Estimates only: a machine-learned model predicted what each named method would give, and no value below is a calculation or measurement. Some random noise has been added.

The estimated r2SCAN value of the bulk-to-interface transfer energy (dopant energy at the best interface site minus that in the semiconductor) for PdSi on SiGe(110) with B substituting for Si at the interface (remark: an idealized interface) is -0.29 eV.
For a system consisting of interstitial Zr at the boundary between Si(111) and a film of ScSi (remark: an idealized interface), the estimated r2SCAN segregation energy (negative when the best interface site is more stable than a site inside the semiconductor) is -1.6 eV.
The table lists the estimated r2SCAN segregation energy per dopant atom for Ga on a host lattice site at the amorphous Hf0.7Ga0.3O1.85/SiGe3(001) interface (remark: an idealized interface; a learned potential made the glass) as -0.4 eV.
For a system consisting of interstitial Na placed at the RuZn3-on-Si(001) interface (remark: an idealized interface), the estimated r2SCAN dopant segregation energy (positive if the dopant prefers the semiconductor interior to every interface site) is -2.4 eV.
Within estimated r2SCAN, the segregation energy per atom (most stable interface position minus a position inside the semiconductor) for the Ag/Si(110) interface with an interstitial N atom (remark: an idealized interface) comes to -1.9 eV.
For interstitial Co at the interface of V3Pt (relaxed from COD 1538794) on Si(111) (remark: an idealized interface), estimated r2SCAN gives the minimum segregation energy (interface minus semiconductor interior, at the most favourable site) as -1.7 eV.
